Neural-network predictions for possibly hypothetical materials (not calculations)

In (001)/MoSSe monolayer (Se side down) was studied in ML-r2SCAN+rVV10, where its work per unit area to rigidly separate the interface equals 0.41 J m⁻².
Within ML-r2SCAN+rVV10, Ta2Se/SnS2 monolayer is found to have a work per unit area to rigidly separate the interface of 0.38 J m⁻².
Within ML-r2SCAN+rVV10, Cd (0001)/PbI2 monolayer is found to have a work per unit area to rigidly separate the interface of 0.26 J m⁻².
1T-TaS2/MoSi2N4 monolayer was studied in ML-r2SCAN+rVV10, where its work per unit area to rigidly separate the interface equals 0.31 J m⁻².
Within ML-r2SCAN+rVV10, monolayer GaS on ZrN(100) is found to have a work per unit area to rigidly separate the interface of 1.45 J m⁻².
Within ML-r2SCAN+rVV10, Re (0001)/PtTe2 monolayer is found to have a work per unit area to rigidly separate the interface of 1.73 J m⁻².
Within ML-r2SCAN+rVV10, Zr (0001)/BiOBr monolayer is found to have a work per unit area to rigidly separate the interface of 1.59 J m⁻².
Within ML-r2SCAN+rVV10, TiN (110)/Bi2Te3 monolayer is found to have a work per unit area to rigidly separate the interface of 1.44 J m⁻².
monolayer WS2 on TiS2 was studied in ML-r2SCAN+rVV10, where its work per unit area to rigidly separate the interface equals 0.28 J m⁻².
Within ML-r2SCAN+rVV10, Ir (111)/MoSe2 monolayer is found to have a work per unit area to rigidly separate the interface of 1.24 J m⁻².
Within ML-r2SCAN+rVV10, Os (0001)/ZrSe2 monolayer is found to have a work per unit area to rigidly separate the interface of 1.47 J m⁻².
NiSi2 (111)/GaSe monolayer was studied in ML-r2SCAN+rVV10, where its work per unit area to rigidly separate the interface equals 0.32 J m⁻².
IrTe2/Bi2Se3 monolayer was studied in ML-r2SCAN+rVV10, where its work per unit area to rigidly separate the interface equals 0.29 J m⁻².
Within ML-r2SCAN+rVV10, ZrTe2/GaTe monolayer is found to have a work per unit area to rigidly separate the interface of 0.24 J m⁻².
monolayer MoS2 on Rh(100) was studied in ML-r2SCAN+rVV10, where its work per unit area to rigidly separate the interface equals 1.91 J m⁻².
IrTe2/PtSe2 monolayer was studied in ML-r2SCAN+rVV10, where its work per unit area to rigidly separate the interface equals 0.38 J m⁻².
monolayer PdSe2 on TiS2 was studied in ML-r2SCAN+rVV10, where its work per unit area to rigidly separate the interface equals 0.28 J m⁻².
Within ML-r2SCAN+rVV10, monolayer PdSe2 on In(001) is found to have a work per unit area to rigidly separate the interface of 0.68 J m⁻².
Within ML-r2SCAN+rVV10, Pt (111)/MoSe2 monolayer is found to have a work per unit area to rigidly separate the interface of 1.09 J m⁻².
Within ML-r2SCAN+rVV10, ZrSiTe/SnS monolayer is found to have a work per unit area to rigidly separate the interface of 0.33 J m⁻².
Within ML-r2SCAN+rVV10, monolayer InSe on Rh(110) is found to have a work per unit area to rigidly separate the interface of 1.97 J m⁻².
Within ML-r2SCAN+rVV10, Cu (100)/WSSe monolayer (S side down) is found to have a work per unit area to rigidly separate the interface of 0.96 J m⁻².
Within ML-r2SCAN+rVV10, ZrSiS/PdS2 monolayer is found to have a work per unit area to rigidly separate the interface of 0.29 J m⁻².
Within ML-r2SCAN+rVV10, HfN (100)/HfSe2 monolayer is found to have a work per unit area to rigidly separate the interface of 1.63 J m⁻².
Cu (110)/PtS2 monolayer was studied in ML-r2SCAN+rVV10, where its work per unit area to rigidly separate the interface equals 1.43 J m⁻².
Ca2N/BiOBr monolayer was studied in ML-r2SCAN+rVV10, where its work per unit area to rigidly separate the interface equals 1.56 J m⁻².
Within ML-r2SCAN+rVV10, monolayer HfSe2 on Pt(111) is found to have a work per unit area to rigidly separate the interface of 1.07 J m⁻².
Ta (111)/SnSe monolayer was studied in ML-r2SCAN+rVV10, where its work per unit area to rigidly separate the interface equals 4.92 J m⁻².
Within ML-r2SCAN+rVV10, TiS2/phosphorene monolayer is found to have a work per unit area to rigidly separate the interface of 0.31 J m⁻².
Re (0001)/phosphorene monolayer was studied in ML-r2SCAN+rVV10, where its work per unit area to rigidly separate the interface equals 3.81 J m⁻².
Within ML-r2SCAN+rVV10, RuO2 (110)/MoSi2N4 monolayer is found to have a work per unit area to rigidly separate the interface of 0.39 J m⁻².
Ni (111)/ZrS2 monolayer was studied in ML-r2SCAN+rVV10, where its work per unit area to rigidly separate the interface equals 1.60 J m⁻².